A fitted model's guesses for materials that may not exist (not first-principles results):

Within ML-r2SCAN+rVV10 with HSE06 band edges, Te on Se's site in RbCuSe4 [P212121] (remark: further charges may be stable) is found to have a charge-state transition level (0/1+) referenced to the VBM of 0.11 eV.
Within ML-r2SCAN+rVV10 with HSE06 band edges, a substitutional In impurity at the Cd site in ordered Zn$_{0.75}$Cd$_{0.25}$S [No. 121] (remark: further charges may be stable) is found to have a charge-state transition level (0/1+) referenced to the VBM of 2.85 eV.
A vacancy on the Si sublattice in CaSi$_2$O$_5$ [No. 2] was studied in ML-r2SCAN with HSE06 band edges (remark: further charges may be stable), where its charge-state transition level (0/1+) referenced to the VBM equals 1.42 eV.
F on O's site in MgZn3O4 [Pmn21] was studied in ML-DFT-HSE06 (remark: further charges may be stable), where its charge-state transition level (0/1+) referenced to the VBM equals 3.20 eV.
A Lu interstitial in lutetium pyrogermanate [No. 14] was studied in ML-DFT-HSE06 (remark: further charges may be stable), where its charge-state transition level (0/1+) referenced to the VBM equals 4.85 eV.
Within ML-DFT-HSE06, a vacancy on the Ge sublattice in Y$_3$CuGeSe$_7$ [No. 173] (remark: further charges may be stable) is found to have a charge-state transition level (0/1+) referenced to the VBM of 0.91 eV.
Within ML-r2SCAN with HSE06 band edges, a substitutional N impurity at the O site in Zn$_2$MoO$_4$(TeO$_3$) [No. 4] (remark: further charges may be stable) is found to have a charge-state transition level (0/1+) referenced to the VBM of 1.28 eV.
Within ML-r2SCAN with HSE06 band edges, Pm on O's site in NaGd8SiO14 [P21] (remark: further charges may be stable; 4f levels left out) is found to have a charge-state transition level (0/1+) referenced to the VBM of 1.21 eV.
Within ML-DFT-HSE06, Mo on Sb's site in AgGeSbO5 [C2/c] (remark: further charges may be stable) is found to have a charge-state transition level (0/1+) referenced to the VBM of 1.38 eV.
Within ML-DFT-HSE06, a Ga antisite on the S site in Y$_3$GaS$_6$ [No. 146] (remark: further charges may be stable) is found to have a charge-state transition level (0/1+) referenced to the VBM of 2.30 eV.
A Br antisite on the N site in C$_{12}$H$_{16}$Br$_2$MnN$_8$ [No. 15] was studied in ML-DD-RSH-CAM (remark: further charges may be stable), where its charge-state transition level (0/1+) referenced to the VBM equals 1.96 eV.
Within ML-DD-RSH-CAM, a substitutional Cl impurity at the S site in NaIn$_2$S$_3$ [No. 166] (remark: further charges may be stable) is found to have a charge-state transition level (0/1+) referenced to the VBM of 1.96 eV.